Task: estimate the ML-DD-RSH-CAM result for Mg substituting for Li in LiSi2N3 [Cmc21] (remark: further charges may be stable).
Answer: ε(0/-) − E_v 6.67 eV

Q: What does ML-r2SCAN meta-GGA give for Gd3AsO7 [Cmcm]?
A: The effective hole mass is 1.78 m_0.

Q: What does ML-r2SCAN+rVV10 give for Na2Al2Sb3 [P21/c]?
A: The effective hole mass is 0.56 m_0.

Task: estimate the ML-r2SCAN meta-GGA result for Co–Nb–Si metallic glass (78 at.% Co, 13 at.% Nb and 9 at.% Si) (remark: a learned potential made the glass).
Answer: mass per unit volume 8.53 g/cm3